Approximate values from a learned model for known or invented materials (not first-principles results)

| Formula | Space group | System | Method | Remark | Result |
|---|---|---|---|---|---|
| amorphous As38Se16S46 | - | - | ML-r2SCAN | a learned potential made the glass | static dielectric constant 9.3 |
| monoclinic MnFe3P2 | Pm | - | ML-r2SCAN | - | phonon-limited resistivity at 300 K 88 μΩ cm |
| monoclinic NbZr2SiN4 | P2/m | - | ML-r2SCAN | - | plasma frequency 5.78 eV |
| tetragonal TbCoZn5 | P4/nbm | - | ML-r2SCAN | 4f levels left out | predicted band gap 0.00 eV |
| amorphous Ga10Sb5Se85 | - | - | ML-HSE06 | a learned potential made the glass | predicted gap without tail states 1.79 eV |
| tetragonal LaPt2As2 | I4/mmm | - | ML-r2SCAN | - | shear modulus 32.4 GPa |
| triclinic Te3SeO8 | P-1 | Cl on the O site, under the most favorable growth conditions for the defect | ML-r2SCAN+rVV10 with HSE06 band edges | further charges may be stable | formation energy with Fermi level in mid gap 1.62 eV |
| monoclinic MgAu2S4 | P21/c | (100) facet | ML-r2SCAN | - | ionization energy 6.04 eV |
| orthorhombic Na4Hf3O7(O2) | P212121 | - | ML-r2SCAN0 | - | electronic permittivity 3.02 |
| ZrSiS contact to MoS2 monolayer | - | - | ML-r2SCAN+rVV10 with HSE06 band edges | this method failed a lab check | electron barrier 0.74 eV |
| monoclinic Ca5Mo2O10 | Cc | - | ML-r2SCAN+U and PBEsol+U | - | static dielectric constant 18.8 |
| cubic CuCoCr4S8 | F-43m | - | ML-r2SCAN | - | predicted band gap 0.00 eV |